# Neural-network predictions for possibly hypothetical materials (not calculations)

Crystal  Space group  Theory  Shear elastic modulus [GPa]
Tl3CrSe4  I-43m  ML-r²SCAN+rVV10  7.2